Crystal & Space group & Case & Functional & Remark & Result \\
\hline
orthorhombic Lu$_2$TiNi$_3$O$_{10}$ & Imma & - & ML-r2SCAN+U shifted to the HSE06 gap & - & direct absorption edge (α = 10 μm⁻¹) 2.18 eV \\
trigonal TaPdBi$_2$ & P$\bar{3}$m1 & - & ML-r2SCAN & - & fraction of incident sunlight absorbed by an opaque specimen 36.8 % \\
cubic Mn$_6$ZrS$_8$ & Fm$\bar{3}$m & - & ML-HSE06 & - & birefringence 0.000 \\
monoclinic Cu$_2$SrSnTeS$_3$ & Cm & 300 K & ML-r2SCAN+rVV10 & - & median mean free path of heat carriers 27.3 nm \\
tetragonal Sr$_3$Sb$_4$Ir$_5$Pd$_5$(100) surface & P4/mmm & - & ML-r2SCAN & - & mean in-plane tensile surface stress 1.09 N/m \\
tetragonal Ba$_4$VFeIrW & I4/mmm & - & ML-r2SCAN & - & A$_U$ 2.32 \\
orthorhombic LuNOF$_4$ & Cmcm & - & ML-r2SCAN+rVV10 & - & ρ$_{calc}$ 5.06 g/cm³ \\
orthorhombic K$_2$LiPO$_4$ & P2$_1$2$_1$2$_1$ & - & ML-PBEsol & - & volume per atom 13.8 Å³ per atom \\
ZnSe(110)/Ba$_5$Nb$_4$O$_{15}$(0001) junction & - & - & ML-r2SCAN+rVV10 with HSE06 band edges & - & CBO (ZnSe − Ba$_5$Nb$_4$O$_{15}$) -1.50 eV \\
monoclinic Ba$_3$B$_{10}$O$_{17}$Br$_2$ & C2/c & - & ML-r2SCAN & - & vibrational zero-point energy 111 meV per atom \\
orthorhombic ScMo$_2$N$_3$ & Immm & - & ML-r2SCAN & - & largest atom-resolved magnetic moment 0.60 μ_B \\
CrB(111)/BaAl$_2$O$_4$(0001) & - & - & ML-r2SCAN+rVV10 with HSE06 band edges & this method failed a lab check & p-type Schottky barrier height 3.84 eV \\
orthorhombic Hf$_4$RhGa$_3$ & Pmm2 & - & ML-r2SCAN & - & interband imaginary permittivity ε″ at 1.5 eV 25.6 \\
tetragonal Ni$_6$AgAl & P4/mmm & - & ML-r2SCAN & - & product of resistivity and electron mean free path along the least favourable axis 10.5 ×10⁻¹⁶ Ω m² \\
Ba4YSn3O12 & Im-3m & - & ML-r2SCAN+U & - & predicted band gap with SOC 0.00 eV \\
ScInF4 & C2/c & - & ML-r2SCAN & - & C11 59 GPa \\